Calculated results with some random noise added

compound  symmetry  case  method  remark  result
tungstenite (WS2)  P6_3/mmc, #194  N_S-Nb_W associate  approximate HSE06 hybrid DFT  -  (0/-1) defect level below the bottom of the conduction band 0.95 eV
o-HfO2  Pca2_1, #29  F_O-N_O associate  approximate HSE06 hybrid DFT  -  (+2/+1) defect level below the bottom of the conduction band 4.3 eV
cubic GaAs  -  Cu_Ga-N_As associate  approximate HSE06 hybrid DFT  -  (0/-1) defect level below the bottom of the conduction band 0.97 eV
diamond cubic Si  -  Zn_Si-H_i associate  approximate HSE06 hybrid DFT  at or just beyond a band edge in HSE06  donor ionization energy (+1/0) 0.65 eV
zinc-blende SiGe  -  H_i-O_i associate, an ordered alloy  approximate HSE06 hybrid DFT  -  (+1/-1) defect level below the bottom of the conduction band 0.35 eV
2H-WSe2  P63/mmc  Cl on Se's site next to Mo on W's site  approximate HSE06 hybrid DFT  -  donor ionization energy (+1/0) 1.05 eV
rhombohedral LaAlO3  R-3c  Hf on Al's site next to a vacancy of Al  approximate HSE06 hybrid DFT  the host may rearrange around Hf_Al–v_Al(+1)  (+1/-2) defect level below the bottom of the conduction band 4.26 eV